Values estimated by a neural network (not calculations):

tetragonal GeMgRh(100) in P4/nmm by an ML model of the study of adsorption in HSE06+D4 (starting from r2SCAN's structures) → adsorption energy of H by HSE06+D4 -0.80 eV
Ruddlesden-Popper Mn₂O₇Sr₃(101) by an ML model of the study of adsorption in HSE06+D4 (starting from r2SCAN's structures) → adsorption energy of O by HSE06+D4 2.21 eV